ML estimates:

| crystal | space group | theory | plasma frequency [eV] |
|---|---|---|---|
| CeMgC2Se | I4mm | ML-r²SCAN | 1.73 |
| Y2Al3 | Fdd2, no. 43 | ML-r²SCAN | 2.70 |